compound	space group	case	functional	remark	transition level above valence band (+1/0) [eV]
ordered Mg0.2Cd0.8S	R3m, No. 160	Ce-for-Cd substitution (Ce(Cd))	ML-r2SCAN+rVV10 with HSE06 band edges	further charges may be stable	2.4
Cu3NbS2Se2	Cmm2, No. 35	Mg-for-Cu substitution (Mg(Cu))	ML-DFT-HSE06	further charges may be stable	1.6
N12P6SZn4	I-43m, No. 217	native S interstitial (S(i))	ML-r2SCAN with HSE06 band edges	further charges may be stable	1.3
Au3Bi4La3	I-43d, No. 220	Pb-for-Bi substitution (Pb(Bi))	ML-r2SCAN+rVV10 with HSE06 band edges	further charges may be stable	0.1
Ca6Dy4As6S3	C2/m	interstitial Ca	ML-DFT-HSE06	further charges may be stable; 4f levels left out	0.7
O4Sn2Ti	P42/mbc, No. 135	F-for-O substitution (F(O))	ML-r2SCAN with HSE06 band edges	further charges may be stable	1.4
RuAl2	Fddd	Si on Al's site	ML-r2SCAN with HSE06 band edges	further charges may be stable	0.6
GaMg2N4Sb	Pmn21, No. 31	Fe-for-Mg substitution (Fe(Mg))	ML-r2SCAN with HSE06 band edges	further charges may be stable	2.2
MgO10P2Ti2	P21/c, No. 14	Nb-for-Ti substitution (Nb(Ti))	ML-r2SCAN with HSE06 band edges	further charges may be stable	3.9
MgNaP	P4/nmm, No. 129	Fe-for-Mg substitution (Fe(Mg))	ML-DD-RSH-CAM	further charges may be stable	0.8
SrAg₂SiS₄	I222, No. 23	Pr replacing Ag	ML-DFT-HSE06	further charges may be stable; 4f levels left out	1.2
O8P2RbV	P21/c, No. 14	Mo-for-vanadium substitution (Mo(V))	ML-r2SCAN with HSE06 band edges	further charges may be stable	2.2
Ba2Ti4O9F2	C2/m	Cl on O's site	ML-r2SCAN with HSE06 band edges	further charges may be stable	3.6
BaF10Si2	C2/c, No. 15	missing F atom (v(F))	ML-r2SCAN with HSE06 band edges	further charges may be stable	7.1
Ba3OSi	Imma, No. 74	O-on-Si antisite (O(Si))	ML-DD-RSH-CAM	further charges may be stable	0.2
O4SrW	I41/a, No. 88	H interstitial (H(i))	ML-DD-RSH-CAM	further charges may be stable	5.3
MgZnSe2	Pna21	Ni on Mg's site	ML-r2SCAN+rVV10 with HSE06 band edges	further charges may be stable	0.4
Zn4Te3Se	P-43m	Al on Zn's site	ML-DFT-HSE06	further charges may be stable	2.1
Li2NaP2Y	P-3m1, No. 164	native Y interstitial (Y(i))	ML-DFT-HSE06	further charges may be stable	1.0
CaS3Zr	Pnma, No. 62	As-for-Zr substitution (As(Zr))	ML-DD-RSH-CAM	further charges may be stable	1.2
BaLa2O7Sc2	P42/mnm, No. 136	Y-for-Ba substitution (Y(Ba))	ML-DFT-HSE06	further charges may be stable	4.9
MoO3	P21/m	interstitial Cu	ML-DFT-HSE06	further charges may be stable	2.9
CuInSe2	Pna21, No. 33	native Cu interstitial (Cu(i))	ML-r2SCAN with HSE06 band edges	further charges may be stable	0.8
zinc blende AlN	-	Si-for-Al substitution (Si(Al))	ML-DFT-HSE06	further charges may be stable	4.5
ordered ZnTe0.5S0.5	P-4m2, No. 115	native Te interstitial (Te(i))	ML-r2SCAN+rVV10 with HSE06 band edges	further charges may be stable	0.3
ordered Ga1.5Al0.5O3	P-1, No. 2	F-for-O substitution (F(O))	ML-DFT-HSE06	further charges may be stable	4.7
O6Se2Sn	Pa-3, No. 205	missing O atom (v(O))	ML-DFT-HSE06	further charges may be stable	2.3
Cu2GaInS4	I-4, No. 82	Sn-for-In substitution (Sn(In))	ML-r2SCAN with HSE06 band edges	further charges may be stable	1.3
As3CdCsO9	Pnma, No. 62	missing O atom (v(O))	ML-r2SCAN with HSE06 band edges	further charges may be stable	1.6
Ba2GaTaO6	C2	Ta on Ga's site	ML-r2SCAN with HSE06 band edges	further charges may be stable	4.6
ZnGaON	Pca21	Gd on Zn's site	ML-r2SCAN with HSE06 band edges	further charges may be stable; 4f levels left out	2.7
BaSe2	C2/c, No. 15	F-for-Se substitution (F(Se))	ML-DD-RSH-CAM	further charges may be stable	0.6